Properties predicted by machine learning (not calculations)

* BeSnAsP (I212121), at 300 K: ML-DFT (r2SCAN) isotopically pure lattice thermal conductivity 27.2 W/(m K)
* Hf2GeTe3O15 (C2/m): ML-DFT (r2SCAN) mean lattice thermal conductivity with one isotope of each element at 300 K by the Boltzmann equation in r2SCAN 14.3 W/(m K)
* Cd(NiSO3)2·Ni2O (No. 2), at 300 K: ML-DFT (r2SCAN) isotopically pure lattice thermal conductivity 3.02 W/(m K)
* Sr2Ca2SbAsO (No. 6): ML-r2SCAN+rVV10 mean lattice thermal conductivity with one isotope of each element at 300 K by the Boltzmann equation in r2SCAN 3.05 W/(m K)
* Rb15Ce2Pu13O44 (No. 189), at 300 K: ML-r2SCAN+rVV10 isotopically pure lattice thermal conductivity 2.23 W/(m K)
* NaBa2BiTe (No. 129), at 300 K: ML-r2SCAN+rVV10 isotopically pure lattice thermal conductivity 1.99 W/(m K)
* BaNd2O4 (P4/nmm): ML-DFT (r2SCAN) mean lattice thermal conductivity with one isotope of each element at 300 K by the Boltzmann equation in r2SCAN 2.89 W/(m K)
* Zn3Si2Te7 (No. 36), at 300 K: ML-DFT (r2SCAN) isotopically pure lattice thermal conductivity 2.59 W/(m K)
* NiPdO2F2 (No. 13), at 300 K: ML-r2SCAN+U isotopically pure lattice thermal conductivity 16.2 W/(m K)
* BaLaMgRuO6 (No. 7), at 300 K: ML-DFT (r2SCAN) isotopically pure lattice thermal conductivity 3.23 W/(m K)
* Nd3HoO6 (No. 148), at 300 K: ML-DFT (r2SCAN) isotopically pure lattice thermal conductivity 9.7 W/(m K)
* ordered Ge0.5Si0.5S2 (No. 82), at 300 K: ML-DFT (r2SCAN) isotopically pure lattice thermal conductivity 9.5 W/(m K)
* Mg3Al2Se6 (R3): ML-DFT (r2SCAN) mean lattice thermal conductivity with one isotope of each element at 300 K by the Boltzmann equation in r2SCAN 4.9 W/(m K)
* Zn4NiO5 (No. 156), at 300 K: ML-r2SCAN+U isotopically pure lattice thermal conductivity 28.3 W/(m K)
* Mg5Zn3Cr4Se8S6 (P-1): ML-DFT (r2SCAN) mean lattice thermal conductivity with one isotope of each element at 300 K by the Boltzmann equation in r2SCAN 5.3 W/(m K)
* MgCoP2O7 (No. 2), at 300 K: ML-r2SCAN+U isotopically pure lattice thermal conductivity 4.7 W/(m K)